Learned estimates of DFT results for possibly hypothetical materials (not simulated directly)

- Ni4Pd3Cu (space group P4/mmm): ML-DFT (r2SCAN) reflectivity at 650 nm 71 %